# ML estimates for materials that may not exist (not first-principles results)

| Compound | Theory | Remark | Conduction band offset E_c(Al₀.₅₆₂₅Ga₀.₄₃₇₅P) − E_c(AlAs) [eV] |
|---|---|---|---|
| junction between AlAs and AlₓGa₁₋ₓP (x = 0.5625), pseudomorphic on GaP(110) | ML-HSE06 + spin-orbit coupling | this method failed a lab check | 0.33 |